{"compound": "ZnCd2Te2Se", "space_group": "Cmc2_1", "method": "ML-r²SCAN and r²SCAN+rVV10", "optical dielectric constant": 7.19}
{"compound": "kieserite-type CoSO4·H2O", "method": "ML-HSE06", "optical dielectric constant": 2.68}
{"compound": "Sc2WN4", "space_group": "Pnma", "method": "ML-HSE06", "optical dielectric constant": 6.60}
{"compound": "ZrTa(SbO4)3", "space_group": "R3c", "method": "ML-HSE06", "optical dielectric constant": 3.65}
{"compound": "C12H16CaN12O16Rb2", "space_group": "C2/m", "method": "ML-HSE06", "optical dielectric constant": 2.47}
{"compound": "Si16O31", "space_group": "P312", "method": "ML-HSE06", "optical dielectric constant": 2.28}
{"compound": "C4H8Cl2PO2", "space_group": "C2/c", "method": "ML-r²SCAN and r²SCAN+rVV10", "optical dielectric constant": 2.55}
{"compound": "Bi2TeSe2", "space_group": "P2/m", "method": "ML-r²SCAN and r²SCAN+rVV10", "optical dielectric constant": 19.0}
{"compound": "MnV(Nb2O7)2", "space_group": "P1", "method": "ML-r²SCAN+U and HSE06", "optical dielectric constant": 4.81}
{"compound": "TeO3 (tellurium trioxide)", "space_group": "I-42d", "method": "ML-r²SCAN+U", "optical dielectric constant": 4.01}
{"compound": "TlZnBr3", "space_group": "P6_3/mmc", "method": "ML-r²SCAN+U and HSE06", "optical dielectric constant": 4.10}
{"compound": "ZrWSeS8", "space_group": "C2", "method": "ML-r2SCAN", "r2SCAN electronic dielectric constant": 6.49}
{"compound": "MgCdHfS4", "space_group": "Imma", "method": "ML-r2SCAN", "optical dielectric constant": 6.12}
{"compound": "Sr2EuTaO6", "space_group": "R-3", "method": "ML-HSE06", "optical dielectric constant": 3.81}
{"compound": "Dy3SbO7", "space_group": "Pc", "method": "ML-HSE06", "optical dielectric constant": 3.77}
{"compound": "ScSnCuO6", "space_group": "P4_2nm", "method": "ML-PBEsol+U", "optical dielectric constant": 10.8}